Approximate values from a learned model (not simulated directly).

ML-HSE06 with spin–orbit coupling gives GaAs0.5Sb0.5/MgS0.4375Se0.5625 on InP(001) (remark: this method failed a lab check) a hole barrier from the first layer into the second of 2.37 eV.
ML-r²SCANh predicts that SrMoO<sub>4</sub> [C2/m, monoclinic] has an electronic permittivity of 2.74.
ML-DFT (r2SCAN) predicts that BaCoGe [I4<sub>1</sub>md, tetragonal] has an estimated band gap of 0.00 eV.
ML-hybrid DFT (HSE06) gives Ce<sub>2</sub>BiP<sub>2</sub>N [C2/m, monoclinic] an estimated band gap of 0.00 eV.
an ML model of a dielectric-dependent hybrid with spin–orbit coupling gives the Ca<sub>0.5</sub>Pb<sub>0.5</sub>SnO<sub>3</sub>–SrTiO<sub>3</sub> heterointerface, strained to CaSnO<sub>3</sub> (001) (remark: this method failed a lab check) a hole barrier from the first layer into the second of 0.54 eV.
ML-DFT (r2SCAN) gives BaTi<sub>3</sub>Mn<sub>2</sub>Ga<sub>8</sub> [R3m, rhombohedral] a bulk modulus of 79 GPa.
ML-DFT (r2SCAN) gives a-Ga<sub>2</sub>O<sub>3</sub>–Al<sub>2</sub>O<sub>3</sub>–HfO<sub>2</sub> (43.1 mol% Ga<sub>2</sub>O<sub>3</sub>, 29.3 mol% Al<sub>2</sub>O<sub>3</sub>, 27.6 mol% HfO<sub>2</sub>) (remark: a learned potential made the glass) a static dielectric constant of 11.6.
ML-r²SCAN+rVV10 with HSE06 band edges gives a KF(100)/ZnSe(110) stack a valence offset (film less substrate) of -3.13 eV.
ML-r²SCAN+rVV10 predicts that Al4SnNdO [Cmcm] has a formation energy of -0.87 eV/atom.
ML-DFT (r2SCAN) predicts that Mg<sub>3</sub>Zr<sub>5</sub>As<sub>2</sub>Os<sub>2</sub>Au<sub>3</sub> [P4/nmm, tetragonal] has a shear modulus of 58 GPa.
ML-DFT (r2SCAN) predicts that SnTa on amorphous Al2O3 (remark: a learned potential made the glass; this method failed a lab check) has an effective work function of 4.53 eV.
ML-DFT (r2SCAN) predicts that Zr<sub>2</sub>Co<sub>2</sub>Zn<sub>3</sub> [C2/m, monoclinic] has a plasma frequency of 3.06 eV.